Estimated by a model fitted to DFT

4H-SiC, Au substituting for C paired with a S_Si substitution; ML-predicted HSE06 (remark: shallow levels aren't counted); transition level above valence band (-1/-2) 3.11 eV
germanium, 1NN complex of the Y-on-Ge substitution with an interstitial Cr atom; ML-predicted HSE06 (remark: shallow levels aren't counted); (+1/0) level measured from the valence band maximum 0.44 eV
m-HfO2, N on O's site next to Na on Hf's site; ML-predicted HSE06 (remark: shallow levels aren't counted); transition level above valence band (-1/-2) 2.71 eV
α-Al2O3, interstitial Li next to interstitial N; ML-HSE06 (remark: shallow levels aren't counted); +1/0 level relative to the VBM 2.99 eV
litharge-type SnO, C on O's site next to a vacancy of Sn; surrogate HSE06 (remark: shallow levels aren't counted); ε(+4/+3) − E_V 0.24 eV
bulk 2H-MoS2, V_Mo defect as a nearest neighbour of the Al_Mo substitutional defect; ML-estimated HSE06 (remark: shallow levels aren't counted); thermodynamic charge transition level (0/-1) from the valence band 0.01 eV
wurtzite AlN, Ag occupying one Al site with Si on the Al sublattice as its nearest neighbour; ML-estimated HSE06 (remark: shallow levels aren't counted); ε(0/-1) above the valence band maximum 1.8 eV
monoclinic ZrO2, complex of N on the O site and a C interstitial; ML-estimated HSE06 (remark: shallow levels aren't counted); E(0/-1) − E_VBM 3.41 eV
zinc-blende GaP, Cu interstitial next to a single In atom replacing Ga; ML-predicted HSE06 (remark: shallow levels aren't counted); ε(+1/-1) above the valence band maximum 1.93 eV
wurtzite ZnO, complex of an extra Li atom between lattice sites and substitutional Mo on the Zn site at nearest-neighbour separation; ML-estimated HSE06 (remark: shallow levels aren't counted); ε(+3/+2) − E_V 1.34 eV
wurtzite GaN, C at a site normally held by N directly beside F on the N sublattice; ML-HSE06 (remark: shallow levels aren't counted); transition level for +1/-1 relative to the VBM 3.03 eV
zinc-blende AlAs, Li on Al's site next to Si on As's site; ML-HSE06 (remark: shallow levels aren't counted); transition level above valence band (-2/-3) 1.73 eV
fluorite CeO2, nearest-neighbor pair of interstitial copper and a Mg_Ce substitution; ML-estimated HSE06 (remark: shallow levels aren't counted); 0/-1 ionization level above the VBM 2.28 eV
SiGe, ordered as zinc blende (the real alloy is random), B on Si's site next to F on Ge's site; estimated HSE06 (remark: shallow levels aren't counted); E(+2/+1) − E_VBM 0.53 eV
Hf0.5Zr0.5O2 in hafnia's polar orthorhombic form, with Hf and Zr in alternate (001) planes, Mg on Hf's site next to a vacancy of Hf; estimated HSE06 (remark: shallow levels aren't counted); transition level above valence band (-4/-6) 2.4 eV
quartz-type GeO2, Al atom occupying a Ge site paired with Be replacing a Ge atom; surrogate HSE06 (remark: shallow levels aren't counted); transition level above valence band (-2/-3) 4.09 eV